A fitted model's guesses for possibly hypothetical materials.

With ML-DD-r2SCANH with spin-orbit coupling, we obtain for the sodium indium oxide NaInO$_{2}$ in I4/mcm an estimated band-gap energy of 3.95 eV.
With ML-HSE06, we obtain for TiNiPb intermetallic in F$\bar{4}$3m an estimated band-gap energy of 0.59 eV.
With ML-HSE06+D3, we obtain for the beryllium chloride BeCl$_{2}$ in P$\bar{3}$m1 an estimated band-gap energy of 7.54 eV.
Calculations on the sodium magnesium phosphide NaMg$_{4}$P$_{3}$ in R$\bar{3}$m with ML-HSE06 yield an estimated band-gap energy of 2.01 eV.
With ML-HSE06, we obtain for Y$_{3}$BC$_{3}$ in P2/m an estimated band-gap energy of 0.00 eV.
With ML-HSE06, we obtain for the calcium copper platinum oxide Ca$_{7}$CuPt$_{2}$O$_{12}$ in C2 an estimated band-gap energy of 3.18 eV.
With ML-HSE06, we obtain for RbNaMgGeO$_{4}$ in I$\bar{4}$ an estimated band-gap energy of 5.23 eV.
With ML-HSE06, we obtain for the nickel hafnium oxide Ni$_{2}$HfO$_{4}$ in P$\bar{4}$m2 an estimated band-gap energy of 3.59 eV.